formula & symmetry & system & method & remark & result \\
\hline
Pb3In2Cl8 & C2/m & - & ML-r²SCAN+rVV10 & - & m_e* 0.70 m_e \\
triclinic Pb₂V₂O₁₁Se₂ & P1̄ & - & ML-r²SCAN & - & ΔE_f -1.70 eV atom⁻¹ \\
orthorhombic CuP₂Se & Pbca & Ga substituting for Se & ML-r²SCAN+rVV10 with HSE06 band edges & further charges may be stable & (0/−) charge transition level above the VBM 0.70 eV \\
monoclinic Ta₂PbS₇ & C2/m & - & ML-HSE06 & - & predicted energy band gap 0.06 eV \\